Machine-learning estimates, not calculations

VB (010) (Cmcm) on a NbSe2 (0001) (P63/mmc) substrate by ML-estimated r2SCAN+rVV10 -> ideal work of separation (W_sep) 2.85 J/m^2
TiC (100) (Fm-3m) on a VNi3 (001) (I4/mmm) substrate by ML-estimated r2SCAN+rVV10 -> ideal work of separation (W_sep) 4.09 J/m^2
P63/mmc Ru(0001) on P6322 BaAl2O4(0001) by ML-estimated r2SCAN+rVV10 (remark: this method failed a lab check: work of separation) -> ideal work of separation (W_sep) 1.31 J/m^2
Na (110) (Im-3m) on a La10Si8O3 (10-10) (P6/mmm) substrate by ML-estimated r2SCAN+rVV10 -> ideal work of separation (W_sep) 0.88 J/m^2
Tm (10-10) (P63/mmc) on a Ca4Bi2O (001) (I4/mmm) substrate by ML-estimated r2SCAN+rVV10 (remark: this method failed a lab check: work of separation) -> ideal work of separation (W_sep) 1.04 J/m^2
RuB2 (100) (Pmmn) on a TiAl3 (112) (I4/mmm) substrate by ML-estimated r2SCAN+rVV10 -> ideal work of separation (W_sep) 3.59 J/m^2
PtSe2 (0001) (P-3m1) on a ZrO2 (101) (P42/nmc) substrate by ML-estimated r2SCAN+rVV10 (remark: this method failed a lab check: work of separation) -> ideal work of separation (W_sep) 0.57 J/m^2
PdSi (101) (Pnma) on an InSe (0001) (P63/mmc) substrate by ML-estimated r2SCAN+rVV10 (remark: this method failed a lab check: work of separation) -> ideal work of separation (W_sep) 0.58 J/m^2